ML-r²SCAN+rVV10 gives trigonal Ge3N4(10-10) deposited on cubic BaZrO3(100) (remark: this method failed a lab check) a work of separation of 1.88 J/m².

ML-HSE06 with spin–orbit coupling predicts that the ZnO/InxAl1−xN (x = 0.375) heterojunction grown on In0.1875Ga0.8125N(10−10) (remark: this method failed a lab check) has an electron barrier from the first layer into the second of 0.06 eV.

ML-r2SCAN predicts that FrBaAlH6 [#62] has a predicted band gap of 3.18 eV.

ML-r²SCAN+rVV10 with HSE06 band edges predicts that monoclinic MgV2O6(001) on orthorhombic PdP2O6(210) has a valence offset (film less substrate) of -0.63 eV.

ML-r2SCAN gives Zn4Si20Mo9W3 [#12] a shear modulus of 153 GPa.

ML-HSE06 gives Ac2YbH8 [#71] a predicted band gap of 0.65 eV.

ML-r²SCAN on a learned potential's paths predicts that vacancy-mediated Si self-diffusion in Cs2Be6SiO9 [#146] (ion charge: 2, path: the easiest) has a migration barrier of 2.86 eV.

ML-r²SCAN+rVV10 predicts that amorphous Sb0.09Se0.32S0.59 (remark: a learned potential made the glass) has a formation energy of 0.06 eV/atom.